Surrogate-model predictions for real and hypothetical materials (not simulated directly)

ML-DFT-r2SCAN run on Mg8Ga2Sn (C2/m) finished: 66 component of the elastic stiffness tensor in Voigt notation = 21 GPa
ML-DFT-r2SCAN run on tetragonal triuranium silicide finished: 66 component of the elastic stiffness tensor in Voigt notation = 85 GPa
ML-DFT-r2SCAN run on Ag2CdSiS4 (I-42m) finished: 66 component of the elastic stiffness tensor in Voigt notation = 24 GPa
ML-DFT-r2SCAN run on La2W2SiC (Immm, orthorhombic) finished: 66 component of the elastic stiffness tensor in Voigt notation = 74 GPa
ML-DFT-r2SCAN run on Ga6PdNi (I4/mmm, tetragonal) finished: 66 component of the elastic stiffness tensor in Voigt notation = 33 GPa
ML-DFT-r2SCAN run on BaRuIrB2 (I-4m2, tetragonal) finished: 66 component of the elastic stiffness tensor in Voigt notation = 113 GPa
ML-r2SCAN+rVV10 run on Ba3Co2Sb4 (C2/m) finished: 66 component of the elastic stiffness tensor in Voigt notation = 25 GPa
ML-DFT-r2SCAN run on Sc3Ru2Ge3 (Cmcm) finished: 66 component of the elastic stiffness tensor in Voigt notation = 78 GPa
ML-DFT-r2SCAN run on Sb2Pt2Hf (C2/c, monoclinic) finished: 66 component of the elastic stiffness tensor in Voigt notation = 45 GPa
ML-r2SCAN+rVV10 run on C12K28Cs2CuN12O22 (P-1, triclinic) finished: 66 component of the elastic stiffness tensor in Voigt notation = 15 GPa
ML-DFT-r2SCAN run on GeFe3As4 (P2/m, monoclinic) finished: 66 component of the elastic stiffness tensor in Voigt notation = 75 GPa
ML-DFT-r2SCAN run on MgAuAl6 (P4/mmm, tetragonal) finished: 66 component of the elastic stiffness tensor in Voigt notation = 30 GPa
ML-DFT-r2SCAN run on CdAlGaSe2S2 (P1, triclinic) finished: 66 component of the elastic stiffness tensor in Voigt notation = 28 GPa
ML-DFT-r2SCAN run on BaMgV2O7 (P2_1/c, monoclinic) finished: 66 component of the elastic stiffness tensor in Voigt notation = 27 GPa
ML-DFT-r2SCAN run on O5CoGa4 (P4/mmm) finished: 66 component of the elastic stiffness tensor in Voigt notation = 95 GPa
ML-DFT-r2SCAN run on Rb2CdNb4O12 (P4/nbm) finished: 66 component of the elastic stiffness tensor in Voigt notation = 78 GPa
ML-DFT-r2SCAN run on Sc4Sn2Sb (I-42d, tetragonal) finished: 66 component of the elastic stiffness tensor in Voigt notation = 40 GPa
ML-DFT-r2SCAN run on Ti7ZnNi7Sn2 (P2/m) finished: 66 component of the elastic stiffness tensor in Voigt notation = 63 GPa
ML-DFT-r2SCAN run on Cu13Ru5 (C2/m, monoclinic) finished: 66 component of the elastic stiffness tensor in Voigt notation = 89 GPa
ML-DFT-r2SCAN run on Ta4MnB (Pmm2) finished: 66 component of the elastic stiffness tensor in Voigt notation = 135 GPa
ML-DFT-r2SCAN run on Ba2Ga7Sn (P4mm) finished: 66 component of the elastic stiffness tensor in Voigt notation = 32 GPa
ML-r2SCAN+rVV10 run on Sc5Se4S (I4/mmm, tetragonal) finished: 66 component of the elastic stiffness tensor in Voigt notation = 77 GPa
ML-DFT-r2SCAN run on La2YIn9 (P4/mmm, tetragonal) finished: 66 component of the elastic stiffness tensor in Voigt notation = 32 GPa
ML-DFT-r2SCAN run on Nb4Al3SiRu8 (Amm2, orthorhombic) finished: 66 component of the elastic stiffness tensor in Voigt notation = 120 GPa